formula	method	remark	valence band offset (first layer relative to the second layer) [eV]
CaSnO3–Ag0.5K0.5NbO3 heterointerface on KNb0.75Sb0.25O3(001)	an ML model of a dielectric-dependent hybrid with spin–orbit coupling	this method failed a lab check	-1.1
SrHf0.75Ge0.25O3/SrHf0.75Ti0.25O3 on KNbO3(001)	an ML model of a dielectric-dependent hybrid with spin–orbit coupling	this method failed a lab check	-0.1
β-Ga1.75Al0.25O3–β-Al0.75In0.5Ga0.75O3 heterointerface on β-AlIn0.5Ga0.5O3(−201)	an ML model of a dielectric-dependent hybrid with spin–orbit coupling	this method failed a lab check	-0.2
SrSn0.75Zr0.25O3–SrTi0.75Zr0.25O3 heterointerface on KNbO3(001)	an ML model of a dielectric-dependent hybrid with spin–orbit coupling	this method failed a lab check	-0.7
KNb0.25Ta0.75O3–KNb0.75Ta0.25O3 heterointerface on SrZrO3(001)	an ML model of a dielectric-dependent hybrid with spin–orbit coupling	this method failed a lab check	-0.1
LaGaO3/CaSnO3 on PbTiO3(001)	an ML model of a dielectric-dependent hybrid with spin–orbit coupling	this method failed a lab check	0.7
LaSc0.75Al0.25O3–PbSnO3 heterointerface on YLuO3(001)	an ML model of a dielectric-dependent hybrid with spin–orbit coupling	this method failed a lab check	-0.5
La0.5Y0.5Al0.5In0.5O3–LaAlO3 heterointerface on BaSnO3(001)	an ML model of a dielectric-dependent hybrid with spin–orbit coupling	this method failed a lab check	-0.3
LaInO3–YLuO3 heterointerface on BaTiO3(001)	an ML model of a dielectric-dependent hybrid with spin–orbit coupling	this method failed a lab check	-0.2
β-AlGa0.75In0.25O3–β-Ga2O3 heterointerface on β-Al1.25Ga0.75O3(001)	an ML model of a dielectric-dependent hybrid with spin–orbit coupling	this method failed a lab check	-0.1
KTaO3–BaGe0.5Sn0.5O3 heterointerface on LaInO3(001)	an ML model of a dielectric-dependent hybrid with spin–orbit coupling	this method failed a lab check	0.0
β-In0.5Al1.5O3–β-Al0.5In0.25Ga1.25O3 heterointerface on β-Al0.75In0.5Ga0.75O3(010)	an ML model of a dielectric-dependent hybrid with spin–orbit coupling	this method failed a lab check	-0.4
KTaO3–NaNbO3 heterointerface on YInO3(001)	an ML model of a dielectric-dependent hybrid with spin–orbit coupling	this method failed a lab check	-0.2
β-Ga2O3/β-Al0.5In0.5GaO3 on β-AlIn0.5Ga0.5O3(−201)	an ML model of a dielectric-dependent hybrid with spin–orbit coupling	this method failed a lab check	-0.3
Bi0.5La0.5InO3–CaHfO3 heterointerface on Sr0.5Pb0.5ZrO3(001)	an ML model of a dielectric-dependent hybrid with spin–orbit coupling	this method failed a lab check	1.0
Pb0.5Ba0.5TiO3–SrSnO3 heterointerface on SrSnO3(001)	an ML model of a dielectric-dependent hybrid with spin–orbit coupling	this method failed a lab check	1.5